Estimates from a network trained on simulations for real and hypothetical materials:

1. Fe2Rh3Co4 (C2/m, monoclinic): ML-r2SCAN E_f -0.04 eV/atom
2. K2Ba2Y2Bi2O9 (P21, monoclinic): ML-r2SCAN ε_inf 3.87
3. CsTh2(PO4)3 (C2/c, monoclinic): ML-HSE06 estimated Eg 6.98 eV
4. ZnTe0.625S0.375/Al0.5625Ga0.4375As0.375Sb0.625 heterojunction on Hg0.375Mg0.625S(001): ML-HSE06 + spin-orbit coupling (remark: this method failed a lab check) Ev(first layer) - Ev(second layer) -0.73 eV
5. NiMo2O7 (P-3): ML-r2SCAN+U+rVV10 modulus of rigidity 31.6 GPa
6. Mn4SiBi2 (I4/mcm): ML-HSE06 estimated Eg 0.00 eV
7. CH4ON2 (P-421m), Cl on O's site, in the growth that favours it most: ML-r2SCAN with HSE06 band edges (remark: further charges may be stable) formation energy (EF = Eg/2) 2.53 eV
8. Ga3H5PtO6F8 (I-4, tetragonal): ML-r2SCAN+rVV10 me* 6.7 m₀
9. HfZr2Ta2Al2Si (P4/nmm, tetragonal): ML-r2SCAN estimated Eg 0.00 eV
10. (11-20) ordered CdTe0.5S0.5 surface (P3m1, trigonal): ML-r2SCAN valence band maximum below the vacuum level 5.61 eV
11. Hg0.5Cd0.5Te/InSb on Hg0.625Zn0.375Te(110): ML-HSE06 + spin-orbit coupling (remark: this method failed a lab check) Ec(second layer) - Ec(first layer) 0.15 eV
12. HfO2–crystalline Sc3Hf interface: ML-r2SCAN (remark: a learned potential made the glass; this method failed a lab check) effective workfunction Φ_eff 3.44 eV
13. MgBe2Se3 (Cc, monoclinic): ML-r2SCAN+rVV10 (remark: without LO-TO splitting) highest optical phonon frequency at Γ 517 1/cm
14. As (arsenic) (I41/amd, tetragonal), isolated La solute atom: ML-r2SCAN enthalpy of solution from the pure element -2.09 eV
15. Ba4Zr3C3O16 (Pmmn): ML-HSE06 ε_inf 3.46
16. amorphous Mg-Al-Ta-O (cation ratio Mg:Al:Ta = 77:15:8): ML-r2SCAN (remark: a learned potential made the glass) estimated bandgap with tail states 3.68 eV
17. nitrogen in copper at 900 K: ML-r2SCAN grain-boundary segregation free energy ΔG_seg -0.56 eV
18. Na3BAsP (Cc, monoclinic): ML-r2SCAN estimated Eg 1.99 eV
19. tetragonal AgGaS2(101)/zircon-type ZrSiO4(100) heterointerface: ML-r2SCAN+rVV10 with HSE06 band edges Ev(film) - Ev(substrate) 3.21 eV
20. amorphous Si85Sc15 oxynitride with 22% N: ML-r2SCAN (remark: a learned potential made the glass) estimated bandgap with tail states 3.39 eV
21. amorphous SiO2/HfO2 with a mixed-oxide dipole layer (75% Sc, 25% Bi): ML-r2SCAN (remark: a learned potential made the glass; this method failed a lab check; the HfO2 is largely crystalline) ΔVth -0.307 V
22. PbYO2F (P21/m): ML-r2SCAN hole effective mass mp* 1.72 m₀
23. BaTa2P4 (Cc): ML-r2SCAN me* 0.95 m₀
24. PdF2 (palladium(II) fluoride) (Pa-3, cubic), (111)-oriented surface: ML-r2SCAN valence band maximum below the vacuum level 6.73 eV
25. tetragonal Ta2Ni(110)/rhombohedral Al2O3(0001) stack, fit 2: ML-r2SCAN+rVV10 (remark: this method failed a lab check) work of separation 2.61 J/m2
26. HfSiO4–crystalline HfZrC2 interface: ML-r2SCAN (remark: a learned potential made the glass; this method failed a lab check) effective workfunction Φ_eff 4.73 eV
27. (112) Cu2HfO3 surface (C2/m, monoclinic): ML-r2SCAN γ_surf 0.76 J/m2
28. Tl2Zn3S4 (Ibam): ML-r2SCAN+rVV10 (remark: without LO-TO splitting) highest optical phonon frequency at Γ 338 1/cm
29. CuZn(110) bonded to fluorite-type SrF2(111): ML-r2SCAN+rVV10 (remark: this method failed a lab check) work of separation 0.40 J/m2
30. (0001) ordered Te2.25Se0.75As2 surface (R-3m, rhombohedral): ML-r2SCAN+D4 valence band maximum below the vacuum level 4.96 eV
31. Ge2S3I2 (P-3, trigonal): ML-r2SCAN+rVV10 hole effective mass mp* 3.00 m₀
32. (001) NaHgSBi2 surface (P2/m, monoclinic): ML-r2SCAN+rVV10 γ_surf 0.33 J/m2